ML estimates (not first-principles results).

compound & symmetry & case & functional & remark & result \\
\hline
single-layer Bi2Se3 on a 1T-TaSe2 electrode & - & - & ML-r²SCAN+rVV10 with HSE06 band edges & this method failed a lab check & Schottky barrier to the conduction band -0.38 eV \\
amorphous Fe68B27Si5 alloy & - & - & ML-r2SCAN meta-GGA & a learned potential made the glass & formation energy per atom -0.04 eV/atom \\
trigonal HfSe2 (0001)/cuprite Cu2O (110) heterostructure, coincidence cell 2 & - & - & ML-r²SCAN+rVV10 with HSE06 band edges & - & valence band offset ΔE_v (positive if lower in Cu2O) -0.13 eV \\
actinium vanadium oxide AcVO4 & P21/c & (110) surface & ML-r2SCAN meta-GGA & - & ionization potential 7.24 eV \\
Nb & Im-3m & dilute Ge solute & ML-r2SCAN meta-GGA & - & heat of solution ΔH_sol from the pure element -1.02 eV \\
a-Se66Ga30Ge4 & - & - & ML-r²SCAN with HSE06's shift & a learned potential made the glass; this method failed a lab check & estimated E_g (Tauc) 1.56 eV \\
barium cobalt tantalum oxide BaCoTaO5 & C2/c & - & ML-r²SCAN+U & - & electron effective mass 13.7 m₀ \\
Ba-Sr-Pd compound Ba7SrPd3 & Cm & neutral strontium vacancy (V_Sr), Sr-rich regime & ML-r²SCAN+rVV10 & - & formation energy 1.50 eV \\
ZrIn2SiTe & P4/nmm & - & ML-r²SCAN+rVV10 & - & formation energy per atom -0.44 eV/atom \\
hexagonal WS2 (0001) on orthorhombic GeS (100), coincidence cell 2 & - & - & ML-r²SCAN+rVV10 & this method failed a lab check & work per unit area to separate the interface into two free surfaces 0.34 J/m2 \\
titanium oxide Ti2O & P-3m1 & - & ML-r2SCAN meta-GGA & - & average linear thermal expansion coefficient at 300 K 7.5 10⁻⁶/K \\
CaIn3Bi9Sb4Pt3 & Cmcm & - & ML-r2SCAN meta-GGA & - & free-carrier plasma frequency 2.95 eV \\
Lu3Ni on amorphous HfSiO4 & - & - & ML-r2SCAN meta-GGA & a learned potential made the glass & unrelaxed work of separation 3.13 J/m2 \\
Ba3RhIn2O4 & P-42m & - & ML-r2SCAN meta-GGA & - & G-modulus 30.7 GPa \\
diamond (001) with an YC2 overlayer & - & - & ML-r2SCAN meta-GGA & - & interface energy per unit area 3.52 J/m2 \\
Fe6OGe & R-3m & (01-12) surface & an ML model of the study of adsorption in HSE06 (starting from r²SCAN's structures) & - & ΔE_ads(H2O) at the HSE06 level -0.54 eV \\